{"formula": "AgLiAl2S4", "sg": "I-42m", "case": "H at an interstitial site, growth conditions giving the lowest defect formation energy", "xc": "ML-r²SCAN with HSE06 band edges", "remark": "further charges may be stable", "formation energy with Fermi level at valence band top (charge +1) [eV]": 0.11}
{"formula": "Tl3NbSe4", "sg": "I-43m", "case": "native Tl interstitial, growth conditions giving the lowest defect formation energy", "xc": "ML-r²SCAN+rVV10 with HSE06 band edges", "remark": "further charges may be stable", "formation energy with Fermi level at valence band top (charge +1) [eV]": -0.32}
{"formula": "ZnInAlO4", "sg": "R3m", "case": "vacancy on the In sublattice, growth conditions giving the lowest defect formation energy", "xc": "ML-r²SCAN with HSE06 band edges", "remark": "further charges may be stable", "formation energy with Fermi level at valence band top (charge +1) [eV]": 5.37}
{"formula": "Sr2MgAs2", "sg": "Cmc21", "case": "O substituting for As, growth conditions giving the lowest defect formation energy", "xc": "ML-r²SCAN+rVV10 with HSE06 band edges", "remark": "further charges may be stable", "formation energy with Fermi level at valence band top (charge +1) [eV]": 0.69}
{"formula": "La3AgSiS7", "sg": "P63", "case": "La on the Si site, growth conditions giving the lowest defect formation energy", "xc": "ML-r²SCAN with HSE06 band edges", "remark": "further charges may be stable", "formation energy with Fermi level at valence band top (charge +1) [eV]": 2.45}
{"formula": "ZnCd2Te2S", "sg": "Cmc21", "case": "H at an interstitial site, growth conditions giving the lowest defect formation energy", "xc": "ML-r²SCAN+rVV10 with HSE06 band edges", "remark": "further charges may be stable", "formation energy with Fermi level at valence band top (charge +1) [eV]": 0.77}
{"formula": "ZnAlAsSe", "sg": "R3m", "case": "Ga substituting for Zn, growth conditions giving the lowest defect formation energy", "xc": "ML-r²SCAN with HSE06 band edges", "remark": "further charges may be stable", "formation energy with Fermi level at valence band top (charge +1) [eV]": -0.87}
{"formula": "ScPdSb", "sg": "F-43m", "case": "Si substituting for Sb, growth conditions giving the lowest defect formation energy", "xc": "ML-r²SCAN with HSE06 band edges", "remark": "further charges may be stable", "formation energy with Fermi level at valence band top (charge +1) [eV]": 1.67}
{"formula": "CsYO2", "sg": "R-3m", "case": "Cl substituting for O, growth conditions giving the lowest defect formation energy", "xc": "ML-r²SCAN with HSE06 band edges", "remark": "further charges may be stable", "formation energy with Fermi level at valence band top (charge +1) [eV]": -0.57}
{"formula": "Sn7GeO16", "sg": "Immm", "case": "Cl substituting for O, growth conditions giving the lowest defect formation energy", "xc": "ML-r²SCAN with HSE06 band edges", "remark": "further charges may be stable", "formation energy with Fermi level at valence band top (charge +1) [eV]": -0.34}
{"formula": "MgSiAsP", "sg": "Cc", "case": "O on P's site, in the growth that favours it most", "xc": "ML-r²SCAN+rVV10 with HSE06 band edges", "remark": "further charges may be stable", "formation energy with Fermi level at valence band top (charge +1) [eV]": 1.27}
{"formula": "lanthanum vanadate", "sg": "I41/amd", "case": "Cl substituting for O, growth conditions giving the lowest defect formation energy", "xc": "ML-r²SCAN with HSE06 band edges", "remark": "further charges may be stable", "formation energy with Fermi level at valence band top (charge +1) [eV]": -1.30}
{"formula": "CuGaTeSe", "sg": "Cc", "case": "F substituting for Se, growth conditions giving the lowest defect formation energy", "xc": "ML-r²SCAN+rVV10 with HSE06 band edges", "remark": "further charges may be stable", "formation energy with Fermi level at valence band top (charge +1) [eV]": 1.34}
{"formula": "KNaLiAs", "sg": "P63mc", "case": "S substituting for As, growth conditions giving the lowest defect formation energy", "xc": "ML-r²SCAN with HSE06 band edges", "remark": "further charges may be stable", "formation energy with Fermi level at valence band top (charge +1) [eV]": -0.44}
{"formula": "CaSn2Te3", "sg": "Immm", "case": "F substituting for Te, growth conditions giving the lowest defect formation energy", "xc": "ML-r²SCAN with HSE06 band edges", "remark": "further charges may be stable", "formation energy with Fermi level at valence band top (charge +1) [eV]": 1.08}
{"formula": "hafnium disulfide", "sg": "P63/mmc", "case": "Al substituting for Hf, growth conditions giving the lowest defect formation energy", "xc": "ML-r²SCAN+rVV10 with HSE06 band edges", "remark": "further charges may be stable", "formation energy with Fermi level at valence band top (charge +1) [eV]": 1.39}
{"formula": "Hg3ZnTe4", "sg": "I-42m", "case": "H on Te's site, in the growth that favours it most", "xc": "ML-r²SCAN+rVV10 with HSE06 band edges", "remark": "further charges may be stable", "formation energy with Fermi level at valence band top (charge +1) [eV]": 1.73}
{"formula": "SrHfO3", "sg": "Pnma", "case": "Cl on O's site, in the growth that favours it most", "xc": "ML-r²SCAN with HSE06 band edges", "remark": "further charges may be stable", "formation energy with Fermi level at valence band top (charge +1) [eV]": -2.12}
{"formula": "phosphorus", "sg": "P-1", "case": "Si on a lattice site, growth conditions giving the lowest defect formation energy", "xc": "ML-r²SCAN+rVV10 with HSE06 band edges", "remark": "further charges may be stable", "formation energy with Fermi level at valence band top (charge +1) [eV]": 0.49}
{"formula": "Ba3CaGe2", "sg": "P21/c", "case": "Ba on Ca's site, in the growth that favours it most", "xc": "ML-r²SCAN with HSE06 band edges", "remark": "further charges may be stable", "formation energy with Fermi level at valence band top (charge +1) [eV]": 0.48}
{"formula": "Mg3HgTe4", "sg": "P-43m", "case": "Al substituting for Mg, growth conditions giving the lowest defect formation energy", "xc": "ML-r²SCAN+rVV10 with HSE06 band edges", "remark": "further charges may be stable", "formation energy with Fermi level at valence band top (charge +1) [eV]": -0.99}
{"formula": "Na4As2S7", "sg": "C2/c", "case": "F substituting for S, growth conditions giving the lowest defect formation energy", "xc": "ML-r²SCAN with HSE06 band edges", "remark": "further charges may be stable", "formation energy with Fermi level at valence band top (charge +1) [eV]": -0.12}
{"formula": "CdZn4Te4Se", "sg": "Imm2", "case": "Mn substituting for Zn, growth conditions giving the lowest defect formation energy", "xc": "ML-r²SCAN+rVV10 with HSE06 band edges", "remark": "further charges may be stable", "formation energy with Fermi level at valence band top (charge +1) [eV]": 0.35}
{"formula": "yttrium carbodiimide", "sg": "C2/m", "case": "H at an interstitial site, growth conditions giving the lowest defect formation energy", "xc": "ML-r²SCAN with HSE06 band edges", "remark": "further charges may be stable", "formation energy with Fermi level at valence band top (charge +1) [eV]": -0.65}
{"formula": "magnesium orthosilicate", "sg": "Imma", "case": "Cl substituting for O, growth conditions giving the lowest defect formation energy", "xc": "ML-r²SCAN with HSE06 band edges", "remark": "further charges may be stable", "formation energy with Fermi level at valence band top (charge +1) [eV]": -0.61}
{"formula": "Mg2SnGeP4", "sg": "I-4", "case": "vacancy on the Ge sublattice, growth conditions giving the lowest defect formation energy", "xc": "ML-r²SCAN with HSE06 band edges", "remark": "further charges may be stable", "formation energy with Fermi level at valence band top (charge +1) [eV]": 1.54}
{"formula": "ZnGeAs2", "sg": "I-42d", "case": "interstitial Ge, in the growth that favours it most", "xc": "ML-r²SCAN with HSE06 band edges", "remark": "further charges may be stable", "formation energy with Fermi level at valence band top (charge +1) [eV]": 3.19}
{"formula": "Mg2(BO3)F", "sg": "Pnma", "case": "Cl substituting for F, growth conditions giving the lowest defect formation energy", "xc": "ML-r²SCAN with HSE06 band edges", "remark": "further charges may be stable", "formation energy with Fermi level at valence band top (charge +1) [eV]": 0.72}
{"formula": "BaSi7As10", "sg": "P1", "case": "La substituting for Ba, growth conditions giving the lowest defect formation energy", "xc": "ML-r²SCAN with HSE06 band edges", "remark": "further charges may be stable", "formation energy with Fermi level at valence band top (charge +1) [eV]": 0.12}
{"formula": "boron carbide", "sg": "Cm", "case": "H at an interstitial site, growth conditions giving the lowest defect formation energy", "xc": "ML-r²SCAN with HSE06 band edges", "remark": "further charges may be stable", "formation energy with Fermi level at valence band top (charge +1) [eV]": 0.43}
{"formula": "Cd3ZnTe4", "sg": "I-42m", "case": "Al substituting for Zn, growth conditions giving the lowest defect formation energy", "xc": "ML-r²SCAN+rVV10 with HSE06 band edges", "remark": "further charges may be stable", "formation energy with Fermi level at valence band top (charge +1) [eV]": -0.98}
{"formula": "AgRhIn2S4", "sg": "Fmm2", "case": "H at an interstitial site, growth conditions giving the lowest defect formation energy", "xc": "ML-r²SCAN with HSE06 band edges", "remark": "further charges may be stable", "formation energy with Fermi level at valence band top (charge +1) [eV]": 0.40}